{"compound": "Au2MgSeS2O", "space_group": "No. 166", "method": "ML-r²SCAN+rVV10", "average electron effective mass [m₀]": 0.38}
{"compound": "Na4W5S20", "space_group": "P1", "method": "ML-HSE06 with spin-orbit coupling where it matters, over all directions", "average electron effective mass [m₀]": 2.8}
{"compound": "Ni3GdO6", "space_group": "No. 14", "method": "ML-r²SCAN+U", "average electron effective mass [m₀]": 2.58}
{"compound": "Al3Si2Ni2BiO12", "space_group": "P21/c", "method": "ML-r²SCAN+U", "average electron effective mass [m₀]": 10.6}
{"compound": "PbKBrF2", "space_group": "No. 161", "method": "ML-DFT-r2SCAN", "average electron effective mass [m₀]": 0.83}
{"compound": "TaZrInN4", "space_group": "No. 76", "method": "ML-DFT-r2SCAN", "average electron effective mass [m₀]": 0.43}
{"compound": "BaSc2P4O14", "space_group": "No. 146", "method": "ML-r²SCAN+U", "average electron effective mass [m₀]": 17.2}
{"compound": "MgRbF6", "space_group": "C2/m", "method": "ML-r²SCAN+U", "average electron effective mass [m₀]": 9.8}
{"compound": "FeCrBa2O6", "space_group": "No. 139", "method": "ML-r²SCAN+U", "average electron effective mass [m₀]": 1.32}
{"compound": "PtLaSb", "space_group": "No. 216", "method": "ML-r²SCAN+rVV10", "average electron effective mass [m₀]": 0.116}
{"compound": "Rb2SHF", "space_group": "No. 11", "method": "ML-r²SCAN+rVV10", "average electron effective mass [m₀]": 0.45}
{"compound": "Ti3Tb4O12", "space_group": "No. 7", "method": "ML-DFT-r2SCAN", "average electron effective mass [m₀]": 5.0}
{"compound": "Ag2ThP2", "space_group": "No. 164", "method": "ML-DFT-r2SCAN", "average electron effective mass [m₀]": 0.60}
{"compound": "CoMnV2O8", "space_group": "No. 11", "method": "ML-r²SCAN+U", "average electron effective mass [m₀]": 5.7}
{"compound": "Nb8PbCa7F48", "space_group": "No. 160", "method": "ML-DFT-r2SCAN", "average electron effective mass [m₀]": 23.0}
{"compound": "Bi3Ti2LuY2O12", "space_group": "No. 156", "method": "ML-r²SCAN+U", "average electron effective mass [m₀]": 1.05}